Predictions of a model fitted to DFT for real and hypothetical materials (not calculations)

Q: What does ML-r2SCAN+rVV10 give for amorphous germanium-boron-selenium (40 at.% Ge, 20 at.% B and 40 at.% Se) (remark: a learned potential made the glass)?
A: The tensile modulus is 40 GPa.

Q: What does ML-r2SCAN+rVV10 give for a-Ta–In–S (46 at.% Ta, 44 at.% In and 10 at.% S) (remark: a learned potential made the glass)?
A: The tensile modulus is 85 GPa.

Task: estimate the ML-DFT (r2SCAN) result for amorphous Cr–Fe–W alloy (70 at.% Cr, 15 at.% Fe and 15 at.% W) (remark: a learned potential made the glass; the modulus is about 15% above a fully relaxed glass's).
Answer: tensile modulus 144 GPa

Q: What does ML-r2SCAN+rVV10 give for amorphous Sn47Zn22Mo17Te14 oxide (remark: a learned potential made the glass)?
A: The tensile modulus is 88 GPa.

Q: What does ML-r2SCAN+rVV10 give for a-Sn0.64Zn0.22Ga0.08In0.06Ox (remark: a learned potential made the glass)?
A: The tensile modulus is 122 GPa.

Q: What does ML-r2SCAN+rVV10 give for amorphous Si65Sr18P17 oxide (remark: a learned potential made the glass)?
A: The tensile modulus is 56 GPa.

Task: estimate the ML-r2SCAN+rVV10 result for a-Ga–Sb–Te (20 at.% Ga, 58 at.% Sb and 22 at.% Te) (remark: a learned potential made the glass).
Answer: tensile modulus 34 GPa

Q: What does ML-r2SCAN+rVV10 give for a-Zn0.42Si0.31Ga0.14Hf0.13Ox (remark: a learned potential made the glass)?
A: The tensile modulus is 91 GPa.

Task: estimate the ML-r2SCAN+rVV10 result for amorphous silicon yttrium aluminum oxynitride (Si0.64Y0.19Al0.17O0.56N0.84) (remark: a learned potential made the glass).
Answer: tensile modulus 164 GPa

Task: estimate the ML-r2SCAN+rVV10 result for a-Ti0.46Mg0.25Nb0.16Al0.13Ox (remark: a learned potential made the glass).
Answer: tensile modulus 118 GPa

Q: What does ML-DFT (r2SCAN) give for amorphous Al–Mg–B alloy (61 at.% Al, 11 at.% Mg and 28 at.% B) (remark: a learned potential made the glass; the modulus is about 15% above a fully relaxed glass's)?
A: The tensile modulus is 104 GPa.

Task: estimate the ML-r2SCAN+rVV10 result for a-Hf0.58Zr0.23Ta0.19Ox (remark: a learned potential made the glass).
Answer: tensile modulus 137 GPa

Task: estimate the ML-r2SCAN+rVV10 result for amorphous silicon boron oxynitride (Si0.58B0.42O0.933N0.572) (remark: a learned potential made the glass).
Answer: tensile modulus 94 GPa

Q: What does ML-DFT (r2SCAN) give for amorphous Fe–Co–Mg alloy (57 at.% Fe, 29 at.% Co and 14 at.% Mg) (remark: a learned potential made the glass; the modulus is about 15% above a fully relaxed glass's)?
A: The tensile modulus is 127 GPa.

Q: What does ML-r2SCAN+rVV10 give for amorphous Mg56Bi44 oxide (remark: a learned potential made the glass)?
A: The tensile modulus is 71 GPa.

Q: What does ML-r2SCAN+rVV10 give for a-Ca0.63B0.37Ox (remark: a learned potential made the glass)?
A: The tensile modulus is 68 GPa.